Surrogate-model predictions for materials that may not exist (not simulated directly):

When Cu3Fr3K3P11S2 [R-3m, No. 166] is calculated with ML-r2SCAN+rVV10 shifted to the HSE06 gap, the direct absorption coefficient at 589 nm is 0 per μm.

When FrGa2H8Li [R-3, No. 148] is calculated with ML-r2SCAN shifted to the HSE06 gap, the direct absorption coefficient at 589 nm is 0 per μm.

When Cs4K2Na2Sr3Cl14 [P-3m1] is calculated with ML-r2SCAN+rVV10 shifted to the HSE06 gap, the direct absorption coefficient at 589 nm is 0 per μm.

When Be2Cd3O5 [Pm, No. 6] is calculated with ML-r2SCAN shifted to the HSE06 gap, the direct absorption coefficient at 589 nm is 1 per μm.

We ran ML-r2SCAN shifted to the HSE06 gap on BaMg2O8Ta2 [P-3m1, No. 164] and found that its direct absorption coefficient at 589 nm is 0 per μm.

We ran ML-r2SCAN+rVV10 shifted to the HSE06 gap on AtBa2P [R-3m, No. 166] and found that its direct absorption coefficient at 589 nm is 4 per μm.

We ran ML-r2SCAN+U shifted to the HSE06 gap on MoO6Ra2Ta [Fm-3m, No. 225] and found that its direct absorption coefficient at 589 nm is 0 per μm.

We ran ML-r2SCAN shifted to the HSE06 gap on C2Nd28O41 [P-1, No. 2] and found that its direct absorption coefficient at 589 nm is 0 per μm.

We ran ML-r2SCAN shifted to the HSE06 gap on Rb2LiNp3O12 [C2/m] and found that its direct absorption coefficient at 589 nm is 0 per μm.

When CuMnO6Y2 [P1, No. 1] is calculated with ML-r2SCAN+U shifted to the HSE06 gap, the direct absorption coefficient at 589 nm is 0 per μm.

When In2NiO4 [I41/amd, No. 141] is calculated with ML-r2SCAN+U shifted to the HSE06 gap, the direct absorption coefficient at 589 nm is 0 per μm.

We ran ML-r2SCAN+rVV10 shifted to the HSE06 gap on CuPRb [Cmce, No. 64] and found that its direct absorption coefficient at 589 nm is 10 per μm.

We ran ML-r2SCAN shifted to the HSE06 gap on Ba3CeNp2O9 [P-3m1, No. 164] and found that its direct absorption coefficient at 589 nm is 0 per μm.

When Br2O2U [P-1, No. 2] is calculated with ML-r2SCAN+rVV10 shifted to the HSE06 gap, the direct absorption coefficient at 589 nm is 0 per μm.

When Ge12H18O2S [P-3m1, No. 164] is calculated with ML-r2SCAN+rVV10 shifted to the HSE06 gap, the direct absorption coefficient at 589 nm is 0 per μm.

When Ag2AsLiO4 [Cmc21, No. 36] is calculated with ML-r2SCAN shifted to the HSE06 gap, the direct absorption coefficient at 589 nm is 0 per μm.